compound & space group & functional & result \\
\hline
CuSb & P6₃/mmc & ML-r2SCAN, quasi-harmonic to first order & direction-averaged linear expansion coefficient α_L(300 K) computed with the r2SCAN functional 17 10⁻⁶/K \\
Al2CS & Pmc21 & ML-r2SCAN, quasi-harmonic to first order & direction-averaged linear expansion coefficient α_L(300 K) computed with the r2SCAN functional 4 10⁻⁶/K \\
Hf₂Al₄In₆BC₅ & Pmm2 & ML-DFT (r2SCAN) & mean linear CTE at 300 K 11 10⁻⁶/K \\
ordered Al₀.₅Ga₀.₅P & P-4m2 & ML-DFT (r2SCAN) & mean linear CTE at 300 K 4 10⁻⁶/K \\
Zr₅Ti₆Se₁₉ & P-1 & ML-DFT (r2SCAN) & mean linear CTE at 300 K 13 10⁻⁶/K \\
YSc₂BiTe₃O₁₂ & P-1 & ML-r2SCAN, quasi-harmonic to first order & direction-averaged linear expansion coefficient α_L(300 K) computed with the r2SCAN functional 8 10⁻⁶/K \\
Mn₂Fe₆Ge₂B₃ & Pc & ML-r2SCAN, quasi-harmonic to first order & direction-averaged linear expansion coefficient α_L(300 K) computed with the r2SCAN functional 11 10⁻⁶/K \\
KHf₂N₃ & I4/mmm & ML-r2SCAN, quasi-harmonic to first order & direction-averaged linear expansion coefficient α_L(300 K) computed with the r2SCAN functional 6 10⁻⁶/K \\
Au₂CSe & Cmcm & ML-DFT (r2SCAN) & mean linear CTE at 300 K 11 10⁻⁶/K \\
Cu₂MgO₄ & I4₁/amd & ML-r2SCAN, quasi-harmonic to first order & direction-averaged linear expansion coefficient α_L(300 K) computed with the r2SCAN functional 7 10⁻⁶/K \\
Ag4Ge & Pmm2 & ML-r2SCAN, quasi-harmonic to first order & direction-averaged linear expansion coefficient α_L(300 K) computed with the r2SCAN functional 23 10⁻⁶/K \\
ZrTa₇Si₁₆ & P6₂22 & ML-DFT (r2SCAN) & mean linear CTE at 300 K 7 10⁻⁶/K \\
YNi₆Ge₄ & P-6m2 & ML-r2SCAN, quasi-harmonic to first order & direction-averaged linear expansion coefficient α_L(300 K) computed with the r2SCAN functional 12 10⁻⁶/K \\
KErP₂S₇ & P2₁/c & ML-r2SCAN+rVV10, quasi-harmonic to first order & direction-averaged linear expansion coefficient α_L(300 K) computed with the r2SCAN functional 20 10⁻⁶/K \\
Fe₃Cr₂Si₃O₁₂ & Cc & ML-r2SCAN, quasi-harmonic to first order & direction-averaged linear expansion coefficient α_L(300 K) computed with the r2SCAN functional 7 10⁻⁶/K \\
ordered MgTe₀.₂₅Se₀.₇₅ & R3m & ML-r2SCAN+rVV10 & mean linear CTE at 300 K 5 10⁻⁶/K \\
CaB₄Se₇ & Pmn2₁ & ML-r2SCAN+rVV10 & mean linear CTE at 300 K 10 10⁻⁶/K \\
Pr(HCO₂)₃ & R3m & ML-r2SCAN, quasi-harmonic to first order & direction-averaged linear expansion coefficient α_L(300 K) computed with the r2SCAN functional 9 10⁻⁶/K \\
NaInS₂ & I-42d & ML-DFT (r2SCAN) & mean linear CTE at 300 K 11 10⁻⁶/K \\
Ru₇NiSi₁₆ & Fm-3m & ML-DFT (r2SCAN) & mean linear CTE at 300 K 8 10⁻⁶/K \\
Ag₈In₂Ga₃ & Pmm2 & ML-r2SCAN, quasi-harmonic to first order & direction-averaged linear expansion coefficient α_L(300 K) computed with the r2SCAN functional 22 10⁻⁶/K \\
CeSr₃Te₂ & Immm & ML-r2SCAN, quasi-harmonic to first order & direction-averaged linear expansion coefficient α_L(300 K) computed with the r2SCAN functional 16 10⁻⁶/K \\
Nb₅Ge₄ & P4₁2₁2 & ML-r2SCAN, quasi-harmonic to first order & direction-averaged linear expansion coefficient α_L(300 K) computed with the r2SCAN functional 9 10⁻⁶/K \\
Ca₄CoCu₃ & Pmm2 & ML-r2SCAN, quasi-harmonic to first order & direction-averaged linear expansion coefficient α_L(300 K) computed with the r2SCAN functional 17 10⁻⁶/K \\